None of the values below was calculated or measured; each is a machine-learned estimate of what the named method would yield. Some random noise has been added.

The entry for C at an interstitial site with the As-on-O substitution as its nearest neighbour in GeO2 (P3121) records the ML-HSE06 neutral binding energy (referenced to the two isolated neutral defects, positive if pairing is favoured) as 0.9 eV.
The ML-HSE06 prediction for the binding energy (cost of moving the two defects far apart, all species neutral) of the Ti_i defect directly beside the F_O substitutional defect in hafnon, HfSiO4 is about -0.57 eV.
The ML-HSE06 number for the binding energy (cost of moving the two defects far apart, all species neutral) of Cd at a site normally held by Al as a nearest neighbour of one Na atom in an interstitial position in AlAs (F-43m) is about 2.3 eV.
We consider a pair of adjacent defects in ZnTe (F-43m) comprising substitutional O on the Te site and one Ni atom in an interstitial position, for which the ML-HSE06 neutral-pair binding energy (positive when the pair is more stable than its separate neutral parts) is about 0.3 eV.
The ML-HSE06 number for the neutral-state binding energy of an extra Nb atom between lattice sites and Cl at an interstitial site side by side in 3C-SiC is 2.20 eV.
Applied to the Sc interstitial paired with one As atom in place of a host O atom at nearest-neighbour distance in SnO2 (P42/mnm) (remark: all defects neutral), ML-HSE06 gives the pair binding energy as 1.44 eV.
